Estimated by a model fitted to DFT

Compound, Functional, Remark, Work of separation [J/m²]
I4/mmm TiGa3(112) on Pnma NiSi(001), estimated r2SCAN+rVV10, -, 2.74
rhombohedral InF3 (01-12)/γ-Li3PO4 (110), estimated r2SCAN+rVV10, -, 1.24
tetragonal MgSiAs2 (101)/cubic SrF2 (110), estimated r2SCAN+rVV10, -, 0.68
InSe (0001) [P6_3/mmc]/high-temperature BaSiO3 (001), estimated r2SCAN+rVV10, -, 0.27
orthorhombic Cu2SnTe3 (010)/tetragonal Ba2CaWO6 (112), estimated r2SCAN+rVV10, this method failed a lab check: work of separation, 0.67
orthorhombic Y3Ge4 (001)/B2 NdZn (100), estimated r2SCAN+rVV10, -, 2.03
tetragonal Pt2Si (100)/orthorhombic LaRhO3 (001), estimated r2SCAN+rVV10, this method failed a lab check: work of separation, 2.52
Pm-3m BaSnO3(100) on I-42d AgGaS2(101), estimated r2SCAN+rVV10, -, 1.14
trigonal Ti6O (0001)/cubic CuI (111)B, estimated r2SCAN+rVV10, this method failed a lab check: work of separation, 2.09
hexagonal Be (0001)/rhombohedral AlF3 (11-20), estimated r2SCAN+rVV10, this method failed a lab check: work of separation, 0.33
Fm-3m Pt(110) on R-3 ZnSnF6(01-12), estimated r2SCAN+rVV10, this method failed a lab check: work of separation, 0.49
rhombohedral Ba2NF (10-14)/orthorhombic SrHfO3 (101), estimated r2SCAN+rVV10, -, 2.55